Estimated by a model fitted to DFT

At the ML-predicted r²SCAN+rVV10 level, ThN(100) covered by Tb(10-10) shows a work of separation per unit area of 2.08 J/m^2.
At the ML-predicted r²SCAN+rVV10 level, Bi2Al4O9(010) covered by LaCu2(10-11) (remark: this method failed a lab check: work of separation) shows a work of separation per unit area of 1.59 J/m^2.
According to ML-predicted r²SCAN+rVV10, Fm-3m PtIn2(110) on Pm-3m RbCaF3(100) (remark: this method failed a lab check: work of separation) has a work of separation per unit area of 0.53 J/m^2.
According to ML-predicted r²SCAN+rVV10, Zn(0001) on TaSi2(11−21) (C40 structure) (remark: this method has passed no lab check, and failed one on pairs that react) has an interface separation energy of 2.16 J/m^2.
At the ML-predicted r²SCAN+rVV10 level, MgF2(100) covered by CuPN2(100) shows a work of separation per unit area of 0.68 J/m^2.
According to ML-predicted r²SCAN+rVV10, Ag3Sn(100) covered by Ta2AlC(0001) has a work of separation per unit area of 3.66 J/m^2.
According to ML-predicted r²SCAN+rVV10, I-4 Ni3P(100) on Fm-3m LiI(100) (remark: this method failed a lab check: work of separation) has a work of separation per unit area of 0.99 J/m^2.
According to ML-predicted r²SCAN+rVV10, SnO(001) with a Cu(111) overlayer (remark: this method failed a lab check: a work of adhesion's change between two substrates) has an interface separation energy of 1.31 J/m^2.
At the ML-predicted r²SCAN+rVV10 level, TaB(101) with a Na(110) overlayer (remark: this method has passed no lab check, and failed one on pairs that react) shows an interface separation energy of 1.37 J/m^2.
According to ML-predicted r²SCAN+rVV10, Mg3Sb2(0001) covered by Gd2BiO2(103) (remark: this method failed a lab check: work of separation) has a work of separation per unit area of 1.09 J/m^2.
According to ML-predicted r²SCAN+rVV10, Fm-3m Au(111) on I4/mmm WSi2(101) has a work of separation per unit area of 2.35 J/m^2.
According to ML-predicted r²SCAN+rVV10, Nd2O3(0001) covered by PrHg(100) (remark: this method failed a lab check: work of separation) has a work of separation per unit area of 1.23 J/m^2.
At the ML-predicted r²SCAN+rVV10 level, LiTaO3(10−10) with a Pb(001) overlayer (remark: this method failed a lab check: a work of adhesion's change between two substrates) shows an interface separation energy of 0.38 J/m^2.
At the ML-predicted r²SCAN+rVV10 level, Cmcm TiSi2(010) on Pm-3m BaSnO3(100) (remark: this method failed a lab check: work of separation) shows a work of separation per unit area of 2.4 J/m^2.
At the ML-predicted r²SCAN+rVV10 level, P63/mmc Tm(10-10) on Fd-3m LiZn(110) shows a work of separation per unit area of 1.94 J/m^2.
At the ML-predicted r²SCAN+rVV10 level, LaSn3(100) covered by V5Si3(100) shows a work of separation per unit area of 3.33 J/m^2.
According to ML-predicted r²SCAN+rVV10, Cmcm ZrSi2(021) on Pnma SrTa2O6(100) (remark: this method failed a lab check: work of separation) has a work of separation per unit area of 0.88 J/m^2.
According to ML-predicted r²SCAN+rVV10, K2PdCl4(111) covered by TaNi3(001) (remark: this method failed a lab check: work of separation) has a work of separation per unit area of 1.46 J/m^2.
According to ML-predicted r²SCAN+rVV10, monoclinic MoO2(100) covered by Ti5Te4(110) has a work of separation per unit area of 0.94 J/m^2.
According to ML-predicted r²SCAN+rVV10, Fd-3m ZrMo2(100) on P4/mmm FePd(001) has a work of separation per unit area of 4.86 J/m^2.
According to ML-predicted r²SCAN+rVV10, RbF(100) covered by In(101) (remark: this method failed a lab check: work of separation) has a work of separation per unit area of 0.32 J/m^2.
According to ML-predicted r²SCAN+rVV10, C2/c Pd5B2(201) on I41/amd WB(001) has a work of separation per unit area of 3.56 J/m^2.
According to ML-predicted r²SCAN+rVV10, Fm-3m SrO(100) on I-42d CuAlS2(110) has a work of separation per unit area of 0.95 J/m^2.
According to ML-predicted r²SCAN+rVV10, Gd3BiO3(100) covered by Pd(110) (remark: this method failed a lab check: work of separation) has a work of separation per unit area of 2.88 J/m^2.